Output of a DFT surrogate for real and hypothetical materials.

ML-DFT-r2SCAN gives TiS in R-3m an E_form of -1.49 eV atom⁻¹.
ML-r2SCAN with HSE06's shift predicts that HfAlYON glass (15.9 at.% Hf, 15.4 at.% Al, 10.4 at.% Y, 33.8 at.% O and 24.5 at.% N) (remark: a learned potential made the glass; this method failed a lab check) has a predicted Tauc band gap of 3.72 eV.
ML-DFT-r2SCAN predicts that Ag2Sc2Te3S in C2 has an effective mass of electrons of 1.14 m_e.
an ML model of the study of adsorption in HSE06 (starting from r2SCAN's structures) gives the (110) surface plane of IrAl in Pm-3m a hydrogen adsorption energy calculated with the HSE06 hybrid functional of -0.76 eV.
an ML model of a dielectric-dependent hybrid + SOC gives the junction between PbSn0.5Hf0.5O3 and PbHfO3 on a (001) Ba0.5Pb0.5SnO3 substrate (remark: this method failed a lab check) a valence band offset of PbHf0.5Sn0.5O3 with respect to PbHfO3 of -0.17 eV.
ML-HSE06 + SOC predicts that the junction between Ga0.3125In0.6875As and Al0.1875In0.8125As on a (001) InP substrate (remark: this method failed a lab check) has a conduction band offset of In0.8125Al0.1875As with respect to In0.6875Ga0.3125As of 0.20 eV.
ML-r2SCAN with hybrid band edges gives the Si/Y0.7Si0.3O1.41N0.16 interface (remark: a learned potential made the glass; this method failed a lab check) a conduction band offset (Y0.7Si0.3O1.41N0.16 minus Si) of 1.92 eV.
an ML model of a dielectric-dependent hybrid + SOC predicts that the junction between SrTiO3 and K0.5Na0.5Ta0.25Nb0.75O3 on a (001) SrTiO3 substrate (remark: this method failed a lab check) has a valence band offset of SrTiO3 with respect to K0.5Na0.5Ta0.25Nb0.75O3 of 0.32 eV.
ML-DFT-r2SCAN gives Hf2ZrInB in P4/mmm an intraband plasma frequency of 3.17 eV.
ML-DFT-r2SCAN predicts that Y3MgO6 in P-1 has a high-frequency dielectric constant ε∞ of 4.23.
ML-r2SCAN+rVV10 gives calcium tellurium oxide glass (Ca0.51Te0.49O1.49) (remark: a learned potential made the glass) an E-modulus of 48.4 GPa.
ML-r2SCAN+rVV10 with HSE06 band edges gives cubic MgAg(100) on a cubic ZnGa2O4(111) substrate (remark: this method failed a lab check) a Schottky barrier to the conduction band of 0.02 eV.
ML-r2SCAN with HSE06 band edges predicts that Ta5B6 on AlGaN2(000-1) (remark: this method failed a lab check) has a Schottky barrier to the conduction band of 1.47 eV.
ML-r2SCAN+rVV10 gives orthorhombic ZrPtGe(100) covered by rhombohedral NaInS2(10-14) (remark: this method failed a lab check) an ideal work of separation (W_sep) of 2.26 J m⁻².
ML-r2SCAN+rVV10 predicts that a Pb(111)/Li2SiO3(100) (lithium metasilicate structure) stack (remark: this method failed a lab check) has a separation work of 0.30 J m⁻².
ML-r2SCAN+rVV10 gives a Sb(0001)/Pt2Si(100) (ThH2 structure) stack (remark: this method failed a lab check) a separation work of 1.32 J m⁻².
ML-r2SCAN+U predicts that Lu2Mg3V2O3 in P-4m2 has a modulus of rigidity (G) of 65 GPa.
an ML model of a dielectric-dependent hybrid + SOC predicts that the junction between AgNbO3 and Pb0.5Ca0.5SnO3 on a (001) NdScO3 substrate (remark: this method failed a lab check) has a valence band offset of AgNbO3 with respect to Ca0.5Pb0.5SnO3 of 0.06 eV.
ML-r2SCAN+rVV10 predicts that monolayer WSSe (S side down) on Ru(11-20) has an unrelaxed work of separation W_sep of 1.80 J m⁻².
ML-DFT-r2SCAN predicts that YAg2F6 in Immm has an intrinsic resistivity at 300 K of 101 uOhm cm.
ML-DFT-r2SCAN predicts that a neutral vacant carbon site in TiCrGeC in P-3m1 (C-rich) has an E_f of 1.82 eV.
ML-DFT-r2SCAN gives C16H17N3O4 in P-1 a hole effective mass mh* of 10.8 m_e.
ML-r2SCAN with HSE06's shift gives tantalum zirconium oxide glass (Ta0.68Zr0.32O2.34) (remark: a learned potential made the glass; this method failed a lab check) a predicted Tauc band gap of 4.72 eV.
ML-r2SCAN+rVV10 predicts that a Ni(111)/TaC(001) (rock salt structure) stack (remark: this method failed a lab check) has a separation work of 3.42 J m⁻².
ML-r2SCAN+rVV10 with HSE06 band edges predicts that cubic YZn(100) on a cubic Ge(100) substrate (remark: this method failed a lab check) has a Schottky barrier to the conduction band of 0.47 eV.
an ML model of the study of adsorption in HSE06+D4 (starting from r2SCAN's structures) gives the (010) surface plane of HfAu2Zn in Pmmn an E_ads of CO (HSE06+D4) of -1.28 eV.
ML-r2SCAN+rVV10 predicts that cubic InAs(110) covered by tetragonal TiSb2(101) (remark: this method failed a lab check) has an ideal work of separation (W_sep) of 0.94 J m⁻².
ML-r2SCAN+rVV10 gives a Zr(0001)/NiSi2(110) (fluorite structure) stack (remark: this method failed a lab check) a separation work of 3.94 J m⁻².
ML-r2SCAN+rVV10 with HSE06 band edges gives rhombohedral Ba2BiSbO6(10-14) covered by orthorhombic BaZnOS(011) a valence band offset of BaZnOS with respect to Ba2BiSbO6 of 0.24 eV.
ML-DFT-r2SCAN predicts that tantalum silicon magnesium strontium oxide glass (Ta0.35Si0.32Mg0.29Sr0.04O1.845) (remark: a learned potential made the glass) has a formation energy of -2.98 eV atom⁻¹.
ML-r2SCAN and r2SCAN+rVV10 gives CsDyCdTe3 in Cmcm a high-frequency dielectric constant ε∞ of 6.13.
ML-DFT-HSE06 predicts that CoSbF5 in C2/c has a predicted bandgap energy of 4.79 eV.